These calculated values have been blurred a little, so none is exact

We ran approximate HSE06 on the O interstitial and Ge occupying one Zr site on neighbouring sites in monoclinic ZrO2 (space group P21/c) and found that its ε(+2/+1) referenced to the valence band edge is 0.95 eV.
When W replacing a Hf atom in polar orthorhombic HfO2 is calculated with approximate HSE06, the transition level above valence band (0/-1) is 4.96 eV.
We ran approximate HSE06 on Zn in place of one In atom beside P replacing an In atom in zinc-blende InP and found that its energy of the +1/0 transition above the valence band top is 1.44 eV.
We ran approximate HSE06 on the O vacancy beside substitutional N on the O sublattice in α-quartz SiO2 (remark: N_O–v_O(+1) has rearranged away from the named sites; N_O–v_O(0) has rearranged away from the named sites) and found that its transition level above valence band (+1/0) is 3.97 eV.
We ran approximate HSE06 on the Zn-on-Al substitution and a vacancy left by a missing Al atom side by side in α-Al2O3 (remark: Zn_Al–v_Al can rearrange into a lower defect) and found that its E(-2/-3) − E_VBM is 1.72 eV.
When S in place of one N atom beside Li replacing an Al atom in wurtzite AlN (space group P63mc) is calculated with approximate HSE06, the 0/-1 thermodynamic level (from VBM) is 0.96 eV.
We ran approximate HSE06 on interstitial Li beside Li on the Ga site in β-Ga2O3 (space group C2/m) and found that its location of ε(0/-1) above the valence band edge is 1.03 eV.
We ran approximate HSE06 on a complex of a hydrogen atom at an interstitial site and a hydrogen interstitial in zinc-blende ZnSe and found that its position of the +2/0 level above the VBM is 0.18 eV.
We ran approximate HSE06 on N on O's site in HfSiO4 (space group I41/amd) and found that its (+2/+1) level measured from the valence band maximum is 1.03 eV.
When a complex of Ga substituting for As and Sn in place of one Ga atom in zinc-blende GaAs (space group F-43m) is calculated with approximate HSE06 (remark: Ga_As–Sn_Ga(0) can rearrange into a lower defect; Ga_As–Sn_Ga(-1) can rearrange into a lower defect), the transition level above valence band (0/-1) is 0.67 eV.
When C replacing an O atom next to a H interstitial in HfZrO4 (space group Pc) (an ordered alloy) is calculated with approximate HSE06, the +3/+1 level relative to the VBM is 2.67 eV.
When O occupying one As site and the Be_Al substitutional defect on neighbouring sites in zinc-blende AlAs is calculated with approximate HSE06 (remark: the host may rearrange around Be_Al–O_As(-2); at or just beyond a band edge in HSE06), the position of the 0/-2 level above the VBM is 2.12 eV.
We ran approximate HSE06 on Cd on Ga's site next to Li on Ga's site in wurtzite GaN (space group P63mc) (remark: the host may rearrange around Cd_Ga–Li_Ga(0)) and found that its ε(0/-2) − E_V is 0.92 eV.
We ran approximate HSE06 on a single Ge vacancy and a vacant Si site side by side in zinc-blende SiGe (an ordered alloy) (remark: v_Ge–v_Si(0) can rearrange into a lower defect; v_Ge–v_Si can rearrange into a lower defect) and found that its location of ε(0/-1) above the valence band edge is 0.49 eV.
We ran approximate HSE06 on a complex of O at an interstitial site and substitutional Zr on the Y site at nearest-neighbour separation in bixbyite Y2O3 and found that its ε(+2/+1) referenced to the valence band edge is 0.82 eV.
We ran approximate HSE06 on Be at a site normally held by B as a nearest neighbour of a vacant B site in h-BN (remark: Be_B–v_B can rearrange into a lower defect) and found that its -1/-2 thermodynamic level (from VBM) is 3.19 eV.
When an O atom at an interstitial site beside Au in place of one Si atom in diamond cubic Si is calculated with approximate HSE06, the energy of the +1/0 transition above the valence band top is 0.07 eV.
We ran approximate HSE06 on a F atom occupying an O site next to a H atom at an interstitial site in bixbyite Sc2O3 and found that its 0/-1 thermodynamic level (from VBM) is 5.36 eV.
When the 1NN complex of Si substituting for La with the O_i defect in hexagonal La2O3 (space group P-3m1) is calculated with approximate HSE06, the ε(+1/-1) referenced to the valence band edge is 1.21 eV.
We ran approximate HSE06 on the Cd_Ga-Zn_Ga complex in zinc-blende GaP (space group F-43m) and found that its -1/-2 charge-state transition energy above the VBM is 0.83 eV.
When C on N's site next to a vacancy of O in sinoite (Si2N2O) is calculated with approximate HSE06, the transition level above valence band (-1/-2) is 6.79 eV.
When a S atom occupying a C site in diamond (C) is calculated with approximate HSE06, the transition level for 0/-1 relative to the VBM is 5.37 eV.
We ran approximate HSE06 on B on the C sublattice adjacent to substitutional Be on the Si site in 4H-SiC (space group P63mc) (remark: B_C–Be_Si(+2) can rearrange into a lower defect; B_C–Be_Si(+2) has rearranged away from the named sites; B_C–Be_Si can rearrange into a lower defect) and found that its transition level above valence band (+2/-1) is 0.62 eV.
When the Ca_La-Ca_La complex in rhombohedral LaAlO3 is calculated with approximate HSE06, the ε(+1/0) − E_V is 0.15 eV.